Estimated by a model fitted to DFT

surrogate r2SCAN+rVV10 gives a film of TmTl(111) on LaRh2(111) an interfacial work of separation of 2.97 J m-2. surrogate r2SCAN+rVV10 predicts that a film of CrCl3(0001) on GdAlO3(110) has an interfacial work of separation of 0.5 J m-2.